Output of a DFT surrogate for real and hypothetical materials:

We ran ML-r2SCAN with HSE06 band edges on a Li interstitial in ScNiSb (F-43m, no. 216) (growth conditions most conducive to defect formation) (remark: further charges may be stable) and found that its formation energy with Fermi level in mid gap is 1.17 eV. When substitutional F on the O site in ordered Sn0.75Ge0.25O2 (Immm, no. 71) (growth conditions most conducive to defect formation) is calculated with ML-r2SCAN with HSE06 band edges (remark: further charges may be stable), the formation energy with Fermi level in mid gap is -1.07 eV. We ran an ML model of the study of a defect (r2SCAN, against HSE06's band edges, with one trapped carrier's self-interaction removed) on substitutional Si on the Al site in ZnAlPS (R3m, no. 160) (remark: further charges may be stable) and found that its defect's formation energy in mid-gap, under the growth that favours it is 0.16 eV. When a S monovacancy in YAgS4 (P4/nbm, no. 125) (growth conditions most conducive to defect formation) is calculated with ML-r2SCAN with HSE06 band edges (remark: further charges may be stable), the formation energy with Fermi level in mid gap is 0.92 eV. We ran ML-r2SCAN with HSE06 band edges on Si on Be's site in Be2SnSiP4 (I-4) (in the growth that favours it most) (remark: further charges may be stable) and found that its formation energy with Fermi level in mid gap is 0.62 eV. When substitutional N on the O site in Sr6CaSn(BO3)6 (R-3, no. 148) (growth conditions most conducive to defect formation) is calculated with ML-r2SCAN with HSE06 band edges (remark: further charges may be stable), the formation energy with Fermi level in mid gap is 2.61 eV. We ran ML-r2SCAN with HSE06 band edges on substitutional N on the Se site in K3BiSe4 (Pnma, no. 62) (growth conditions most conducive to defect formation) (remark: further charges may be stable) and found that its formation energy with Fermi level in mid gap is 4.10 eV. When a H interstitial in Sr2P7I (P2_13, no. 198) is calculated with an ML model of the study of a defect (r2SCAN, against HSE06's band edges) (remark: further charges may be stable), the defect's formation energy in mid-gap, under the growth that favours it is 1.41 eV. When substitutional Al on the Zn site in ordered ZnSiSb0.5As1.5 (C2, no. 5) is calculated with an ML model of the study of a defect (r2SCAN, against HSE06's band edges) (remark: further charges may be stable), the defect's formation energy in mid-gap, under the growth that favours it is 0.65 eV. We ran ML-r2SCAN with HSE06 band edges on an Y-on-Nb antisite in YNbO4 (I4_1/a, no. 88) (growth conditions most conducive to defect formation) (remark: further charges may be stable) and found that its formation energy with Fermi level in mid gap is -0.20 eV. We ran ML-r2SCAN with HSE06 band edges on substitutional Ho on the Ca site in titanite-type CaAlSiO4F (growth conditions most conducive to defect formation) (remark: further charges may be stable) and found that its formation energy with Fermi level in mid gap is -0.24 eV. We ran ML-r2SCAN with HSE06 band edges on a Se interstitial in CdBe2Se3 (Fdd2, no. 43) (growth conditions most conducive to defect formation) (remark: further charges may be stable) and found that its formation energy with Fermi level in mid gap is 2.33 eV. When a Po monovacancy in Ba2YGaPo5 (Cmc2_1, no. 36) (growth conditions most conducive to defect formation) is calculated with ML-r2SCAN+rVV10 with HSE06 band edges (remark: further charges may be stable), the formation energy with Fermi level in mid gap is 1.17 eV. We ran an ML model of the study of a defect (r2SCAN, against HSE06's band edges) on Sb on Te's site in Al2GeTe (I-42d) (remark: further charges may be stable) and found that its defect's formation energy in mid-gap, under the growth that favours it is 0.21 eV. When Fe on Sr's site in SrV2O6 (C2/m) (in the growth that favours it most) is calculated with ML-r2SCAN with HSE06 band edges (remark: further charges may be stable), the formation energy with Fermi level in mid gap is 1.07 eV. We ran ML-r2SCAN with HSE06 band edges on a Ti-on-Hf antisite in ordered Hf0.5Ti0.5S2 (Cmmm, no. 65) (growth conditions most conducive to defect formation) (remark: further charges may be stable) and found that its formation energy with Fermi level in mid gap is 0.18 eV. When substitutional In on the Si site in ordered Ge0.75Si0.25 (P-4m2, no. 115) is calculated with an ML model of the study of a defect (r2SCAN, against HSE06's band edges) (remark: further charges may be stable), the defect's formation energy in mid-gap, under the growth that favours it is 0.65 eV. We ran ML-r2SCAN with HSE06 band edges on substitutional vanadium on the Sr site in ordered Ba0.75Sr2.25GeO (P2_12_12_1, no. 19) (growth conditions most conducive to defect formation) (remark: further charges may be stable) and found that its formation energy with Fermi level in mid gap is 2.24 eV. When substitutional Nb on the Sr site in Sr2Mg3S5 (P3, no. 143) (growth conditions most conducive to defect formation) is calculated with ML-r2SCAN+rVV10 with HSE06 band edges (remark: further charges may be stable), the formation energy with Fermi level in mid gap is 1.45 eV. When substitutional S on the Sb site in half-Heusler ZrRhSb (growth conditions most conducive to defect formation) is calculated with ML-r2SCAN with HSE06 band edges (remark: further charges may be stable), the formation energy with Fermi level in mid gap is 1.82 eV. When a Bi-on-Zn antisite in CuZn2BiS4 (I-42m, no. 121) (growth conditions most conducive to defect formation) is calculated with ML-r2SCAN with HSE06 band edges (remark: further charges may be stable), the formation energy with Fermi level in mid gap is 0.98 eV. When substitutional vanadium on the Al site in ordered In0.5Al0.5P (R3m, no. 160) (growth conditions most conducive to defect formation) is calculated with ML-r2SCAN with HSE06 band edges (remark: further charges may be stable), the formation energy with Fermi level in mid gap is 1.29 eV. We ran ML-r2SCAN with HSE06 band edges on substitutional Co on the Er site in KErO2 (R-3m, no. 166) (growth conditions most conducive to defect formation) (remark: further charges may be stable) and found that its formation energy with Fermi level in mid gap is 1.06 eV. When a Br-on-O antisite in CdAsO3Br (P2_1/c, no. 14) (growth conditions most conducive to defect formation) is calculated with ML-r2SCAN+rVV10 with HSE06 band edges (remark: further charges may be stable), the formation energy with Fermi level in mid gap is 1.49 eV.